Compound & Space group & System & Functional & Remark & Result \\
\hline
ReNb$_7$Ta$_7$AuO$_{40}$ & Fmm2 & - & ML-r2SCANh & - & predicted electronic band gap 2.3 eV \\
PdIn$_2$La$_3$Na$_3$Se$_{10}$ & Cmc2$_1$ & neutral missing selenium atom, selenium chemical potential at its upper limit & ML-r2SCAN meta-GGA & - & E$_{form}$ 1.5 eV \\
monolayer phosphorene on RuAl(110) & - & - & ML-r2SCAN+rVV10 & - & unrelaxed work of adhesion 3.8 J/m^2 \\
(310) PdTi$_8$ surface & I4/mmm & - & ML-r2SCAN meta-GGA & - & surface energy per unit area 2.0 J/m^2 \\
Fm-3m MgO(100) on Pnma LaYO3(001), fit 2 & - & - & ML-r2SCAN+rVV10 with HSE06 band edges & - & valence band offset of MgO with respect to LaYO$_3$ -0.2 eV \\
IrMg$_2$Ge$_3$ & Fmmm & - & ML-r2SCAN+rVV10 & - & predicted electronic band gap 0.0 eV \\
BaGeO$_3$ & I4/m & oxygen-site nitrogen, under the most favorable growth conditions for the defect & ML-r2SCAN with HSE06 band edges & further charges may be stable & defect formation enthalpy with the Fermi energy at midgap 2.6 eV \\
ordered Ge$_{0.3125}$Si$_{0.6875}$ & P1 & germanium-site boron, under the most favorable growth conditions for the defect & ML-r2SCAN with HSE06 band edges & further charges may be stable & defect formation enthalpy with the Fermi energy at midgap 0.6 eV \\
bcc Cr(100) on cubic MgAl$_2$O$_4$(110) & - & - & ML-r2SCAN+rVV10 & this method failed a lab check & work of separation W$_{sep}$ 1.6 J/m^2 \\
H solute in Pt at 500 K & - & - & ML-r2SCAN meta-GGA & - & free energy of solute segregation to grain boundaries -0.2 eV \\
HfPb$_3$O$_8$ & P2 & - & ML-r2SCAN, without spin-orbit coupling, over all directions & - & electron effective mass m* 0.27 m₀ \\
β-Al$_{0.5}$In$_{0.5}$GaO$_3$/β-Al$_{1.25}$In$_{0.5}$Ga$_{0.25}$O$_3$ interface, pseudomorphic on β-Al$_{0.25}$Ga$_{1.75}$O$_3$(001) & - & - & an ML model of a dielectric-dependent hybrid with spin–orbit coupling & this method failed a lab check & conduction band offset of β-Al$_{1.25}$In$_{0.5}$Ga$_{0.25}$O$_3$ with respect to β-Al$_{0.5}$In$_{0.5}$GaO$_3$ 0.5 eV \\
Li2Mo2O7 & P42/ncm & (001) surface & ML-r2SCAN meta-GGA & - & ionisation energy 8.0 eV \\
Cs3As2Br9 & P-3m1 & - & ML-HSE06 hybrid DFT & - & predicted electronic band gap 2.5 eV \\
K$_3$SbSe$_3$S & R3c & - & ML-r2SCAN+rVV10 & - & predicted electronic band gap 2.0 eV \\
TiSi$_2$/AlGaN$_2$(10-10) & - & - & ML-r2SCAN with HSE06 band edges & this method failed a lab check & n-type Schottky barrier 1.3 eV \\